formula  space group  case  functional  result
AgGaPt2Sr  No. 119  -  ML-DFT (r2SCAN)  plasma frequency 4.82 eV
CTi (10-10)  No. 187  -  ML-DFT (r2SCAN)  surface energy 2.26 J/m²
BaSi in contact with Ge(001)  -  -  ML-DFT (r2SCAN)  interface energy -0.23 J/m²
BaNaCa9UN9  C2/c  (110) surface  ML-DFT (r2SCAN)  surface energy 0.81 J/m²